Q: What does ML-RPBE give for the (1 0 1) surface plane of SnRuU in Pnma?
A: The adsorption energy of atomic fluorine at the GGA-RPBE level is -1.68 eV.

Task: estimate the ML-r²SCAN with HSE06's shift result for Si₀.₅₂Mg₀.₄₄Al₀.₀₄O₁.₅₄ glass (remark: a learned potential made the glass; this method failed a lab check).
Answer: estimated Tauc band gap 5.93 eV

Task: estimate the ML-r²SCAN+D3 result for Sb₀.₅₃As₀.₂₄Te₀.₁₈Si₀.₀₅ glass (remark: a learned potential made the glass).
Answer: estimated energy gap excluding band tails 1.00 eV

Task: estimate the ML-r²SCAN+rVV10 result for silicon aluminum boron strontium oxynitride glass (Si₀.₅₈Al₀.₁₅B₀.₁₄Sr₀.₁₃O₀.₇₄N₀.₆₅₆) (remark: a learned potential made the glass).
Answer: gravimetric density 2.95 g/cm³

Q: What does ML-r²SCAN+rVV10 give for amorphous P8S54Se38 (remark: a learned potential made the glass)?
A: The ΔE_form is 0.06 eV per atom.

Task: estimate the ML-HSE06 hybrid DFT result for TaCu₂CsSe₄ in Ama2.
Answer: estimated band gap 2.65 eV

Task: estimate the ML-r2SCAN meta-GGA result for the (1 0 0) surface plane of Bi₂S₃O₁₀ in C2/c.
Answer: VBM depth below vacuum 7.53 eV

Task: estimate the ML-r²SCAN+rVV10 result for the (0 0 1) surface plane of 4H-MnBaO₂.
Answer: specific surface energy 1.04 J/m2

Task: estimate the ML-PBEsol + SOC result for PtYSe in P2₁3.
Answer: electron-phonon resistivity at 300 K 124 uOhm cm

Q: What does ML-r²SCAN+rVV10 with HSE06 band edges give for a CoSi₂(111)/InP(110) Schottky contact (remark: this method failed a lab check)?
A: The n-SBH is 0.20 eV.

Task: estimate the ML-HSE06 hybrid DFT result for Cs2KP3H9O9F3 in P3m1.
Answer: electronic contribution to the dielectric constant 2.12

Task: estimate the ML-r2SCAN meta-GGA result for Ga₂Ta₃ in P4/mbm.
Answer: electron-phonon resistivity at 300 K 16.2 uOhm cm

Q: What does an ML model of a dielectric-dependent hybrid + SOC give for the β-Al₀.₇₅In₀.₅Ga₀.₇₅O₃/β-In₀.₂₅Ga₁.₇₅O₃ heterojunction, coherently strained to (010)-oriented β-In₀.₅Ga₁.₅O₃ (remark: this method failed a lab check)?
A: The conduction band step from β-Al₀.₇₅In₀.₅Ga₀.₇₅O₃ to β-In₀.₂₅Ga₁.₇₅O₃ is -0.27 eV.

Task: estimate the ML-r2SCAN meta-GGA result for Ga₂SrAs₂O in R3m.
Answer: static dielectric constant ε_0 13.0

Task: estimate the ML-r²SCAN+rVV10 result for AlLa₆Sb₂ in P6̄2m.
Answer: estimated band gap 0.00 eV

Task: estimate the ML-r2SCAN meta-GGA result for tantalum silicon oxynitride glass (Ta₀.₅₁Si₀.₄₉O₁.₈₇₂N₀.₂₅₅) (remark: a learned potential made the glass).
Answer: energy of formation per atom -2.66 eV per atom